Estimates, from a fitted model

Columns: ML-estimated longitudinal acoustic velocity [km/sec]; ML-estimated energy of formation [eV per atom]; ML-estimated Debye temperature [K]; ML-estimated volume per atom [Å^3]
Ag2Te2SeO8, 3.4 -0.90 230 14.43
SrZnSn2Pt2, 3.7 -0.75 220 21.2
La0.46Nd0.54B6, 9 -0.51 740 10.09
Ba2Al2GeO7 [P21], 5.6 -3.13 410 15.31
DySbIr, 4.1 -0.96 240 21.1
Ti2BSe, 6.8 -1.10 530 14.15
SbF5, 3.1 -2.26 230 15.06
TlBa2PrMg2O7 [P4/mmm], 5.2 -2.73 360 14.90
TiPd2, 5.1 -0.58 300 15.06
Mg1.99Be0.01Si0.79Sn0.2Sb0.01, 6.9 -0.23 510 22.2
Yb0.85Sm0.15 [P63/mmc], 2.1 -0.04 120 40.0
ZrMoFe0.9Mn0.1, 5.3 -0.17 340 16.27
Mn3GeC2, 6.3 -0.10 540 10.50
Cs4ErZr2Br3Cl12, 2.7 -2.27 150 32.3
Er5P3, 4.2 -1.40 270 23.1
KB3H9.6N2F2.4, 4.1 -0.95 320 9.95